# Values estimated by a neural network for real and hypothetical materials (not first-principles results)

ML PdSe2 contacted by Ni(111) / ML-r²SCAN+rVV10 / rigid work of separation: 2.6 J/m²
monoclinic Li3YAl2O6 [P21/c, #14] / ML-r2SCAN / bulk elastic modulus: 100 GPa